A fitted model's guesses for materials that may not exist.

With ML-r2SCAN+rVV10, we obtain for cubic As$_3$Mn$_2$SrTe$_3$Y$_3$(100) surface [I4$_1$32] an ionization energy of 4.52 eV.

Calculations on orthorhombic Li$_2$OS$_2$Si(110) surface [Cmc2$_1$] (from the bulk band edges) with ML-HSE06 hybrid DFT yield an ionization energy of 6.81 eV.

With ML-HSE06 with spin–orbit coupling, we obtain for the junction between In$_{0.5}$Al$_{0.5}$P and Al$_{0.875}$Ga$_{0.125}$As$_{0.625}$Sb$_{0.375}$ grown on In$_{0.4375}$Al$_{0.5625}$As(001) (remark: this method failed a lab check) a hole barrier from the first layer into the second of -0.60 eV.

Calculations on orthorhombic intermetallic BaPdHf$_2$(131) surface [Cmcm] with ML-r2SCAN meta-GGA yield an adsorption energy of H2O by r2SCAN of -0.89 eV.